Task: estimate the ML-r2SCAN+rVV10 result for Fm-3m SrCl2(110) on R-3m SmSI(0001) (remark: this method failed a lab check).
Answer: work of separation 0.2 J/m²